Properties predicted by machine learning for known or invented materials

Crystal & Space group & Functional & Result \\
\hline
P212121 BaSiO3(001) on C2/m In2Ge2O7(010) & - & ML-r²SCAN+rVV10 & shortest distance across the interface 2.10 Å \\
La2Ta4Ni4P13 & I-4m2 & ML-r²SCAN & abs. cross section per particle volume (small sphere in water, 400–700 nm) 11.6 μm²/μm³ \\
Ba2Au6PdBi & C2/m & ML-r²SCAN & imaginary part of the interband dielectric function at 3 eV 8.3 \\
Zr5Ru4Mn & P4/mmm & ML-r²SCAN & average interband ε₂ between 800 and 2500 nm 35.1 \\
Hf20Mn6Fe8P27 & R-3m & ML-r²SCAN & unscreened Drude plasma frequency ħω_p 1.88 eV \\
Ga2Hg2SeS7 & R3 & ML-r²SCAN with spin–orbit coupling & valence-band spin-splitting strength αv 0.1532 eV Å \\
Y2W2C3 & C2/m & ML-r²SCAN & universal elastic anisotropy (AU) 0.33 \\
Mg14MnZn & P-6m2 & ML-r²SCAN & ρ_calc 2.21 g/cm³ \\
Zr5GaGe3 & P6_3/mcm & ML-r²SCAN & reflectivity at 633 nm 50.2 % \\
HfTaRh6 & P-6m2 & ML-r²SCAN & imaginary part of the interband dielectric function at 3 eV 28.7 \\
CdAsP & R3m & ML-r²SCAN+rVV10 & elastic stiffness C33 61 GPa \\
Cs6K2RbH24Rh5 & Pc & ML-r²SCAN & predicted lowest direct bandgap 2.88 eV \\